# Estimates from a network trained on simulations for real and hypothetical materials

| Compound | Space group | Case | Method | Diffusion energy barrier [eV] |
|---|---|---|---|---|
| Zn2Sr3O5 | C2, #5 | vacancy-mediated O self-diffusion, ion charge: -2, path: the easiest | ML-HSE06 on a learned potential's paths | 0.71 |
| ZnSm2BaO5 | Pnma, #62 | vacancy-mediated O self-diffusion, ion charge: -2, path: the easiest | ML-r2SCAN on a learned potential's paths | 0.61 |
| Y2CuBO5 | P2 | O migration by the vacancy mechanism, charge: -2, path: the easiest | ML-r2SCAN on a learned potential's paths | 0.68 |
| Sn2Sc | Fddd, #70 | Sn diffusing interstitially, path: the easiest | ML-r2SCAN on a learned potential's paths | 0.05 |
| Al8Sb7P | F-43m, #216 | vacancy-mediated Al self-diffusion, ion charge: 3, path: the easiest | ML-r2SCAN+rVV10 on a learned potential's paths | 1.66 |
| WAl15O24 | R32, #155 | vacancy-mediated O self-diffusion, ion charge: -2, path: the easiest | ML-r2SCAN+rVV10 on a learned potential's paths | 2.02 |
| CoPt | Pm-3m | Pt migration by the interstitial mechanism, path: the easiest | ML-r2SCAN on a learned potential's paths | 0.43 |
| Lu2NiO4 | P1 | O migration by the interstitial mechanism, charge: 2, path: the easiest | ML-HSE06 on a learned potential's paths | 0.95 |
| CaSr3B8O16 | P2, #3 | vacancy-mediated B self-diffusion, ion charge: 2, path: the easiest | ML-HSE06 on a learned potential's paths | 1.39 |
| Co3As2P3N2 | F-43m, #216 | vacancy-mediated N self-diffusion, path: the easiest | ML-r2SCAN on a learned potential's paths | 2.26 |
| NaAsS2 | P2_1/c, #14 | vacancy-mediated As self-diffusion, ion charge: 1, path: the easiest | ML-r2SCAN+rVV10 on a learned potential's paths | 0.73 |
| Ga4Pt2Li | R-3m, #166 | Pt diffusing interstitially, path: the easiest | ML-r2SCAN on a learned potential's paths | 0.77 |
| LiBr·H2O | Cmcm, #63 | Li diffusing interstitially, ion charge: 1, path: the easiest | ML-HSE06 on a learned potential's paths | 0.22 |
| AuScO3 | Pnma | Au migration by the vacancy mechanism, charge: 3, path: the easiest | ML-r2SCAN on a learned potential's paths | 1.99 |
| Ho5Tb5Se2S2Cl6O20 | P-1, #2 | Cl diffusing interstitially, ion charge: -1, path: the easiest | ML-HSE06 on a learned potential's paths | 0.72 |
| AlInSb2 | P-4m2, #115 | vacancy-mediated Al self-diffusion, ion charge: 3, path: the easiest | ML-r2SCAN+rVV10 on a learned potential's paths | 1.80 |